Estimates from a network trained on simulations for real and hypothetical materials:

## Ba3Th2NpTi2MoN10 [C2/m]
ML-r²SCAN results
plasma frequency: 1.24 eV

## FeB4Ir [Pmc2_1]
ML-r²SCAN results
plasma frequency: 2.72 eV